Estimated by a model fitted to DFT

| formula | functional | remark | W_sep [J/m2] |
|---|---|---|---|
| Li(110)–tungsten carbide-type TaN(10−10) interface | estimated r2SCAN+rVV10 | this method has passed no lab check, and failed one on pairs that react | 2.1 |
| Pm-3m NdCd(111) on P3121 AlPO4(0001) | estimated r2SCAN+rVV10 | this method failed a lab check: work of separation | 2.18 |
| FeAl3Si2(100) (Pbcn)/Ti5Te4(110) (I4/m) interface | estimated r2SCAN+rVV10 | - | 0.93 |
| Mo(110) (Im-3m)/LiO(0001) (P6_3/mmc) interface | estimated r2SCAN+rVV10 | this method failed a lab check: work of separation | 0.82 |
| HfB12(100) (Fm-3m)/Ba2OTe(001) (P4/nmm) interface | estimated r2SCAN+rVV10 | this method failed a lab check: work of separation | 1.04 |
| PdTe2(0001) (P-3m1)/GeO2(100) (P4_2/mnm) interface | estimated r2SCAN+rVV10 | this method failed a lab check: work of separation | 0.29 |
| P63/mcm Ti5Si3(10-10) on R-3c LaAlO3(11-20) | estimated r2SCAN+rVV10 | this method failed a lab check: work of separation | 2.42 |
| YMg(100) (Pm-3m)/HoTe(100) (Fm-3m) interface | estimated r2SCAN+rVV10 | - | 1.45 |
| RuAl(111) (Pm-3m)/ZnSnAs2(110) (I-42d) interface | estimated r2SCAN+rVV10 | this method failed a lab check: work of separation | 3.38 |
| Pm-3m YPd3(100) on R-3m RbHoS2(0001) | estimated r2SCAN+rVV10 | this method failed a lab check: work of separation | 0.41 |
| ScGe(111) (Cmcm)/Zr(0001) (P6_3/mmc) interface | estimated r2SCAN+rVV10 | - | 2.81 |
| NbP(001) (I4_1md)/AuSn(10-11) (P6_3/mmc) interface | estimated r2SCAN+rVV10 | - | 3.09 |
| Pm-3m HoHg(111) on F-43m YNiSb(110) | estimated r2SCAN+rVV10 | this method failed a lab check: work of separation | 2.18 |
| La(111)–VN(110) interface | estimated r2SCAN+rVV10 | this method has passed no lab check, and failed one on pairs that react | 3.21 |
| R-3c InBO3(10-14) on R-3c MgCO3(10-14) | estimated r2SCAN+rVV10 | - | 1.69 |
| YB12(110) (Fm-3m)/LaMg3(110) (Fm-3m) interface | estimated r2SCAN+rVV10 | - | 3.94 |